Surrogate-model predictions

2H-MoS2, extra, interstitial Cu atom next to an extra, interstitial H atom / surrogate HSE06 / neutral-state association energy 1.21 eV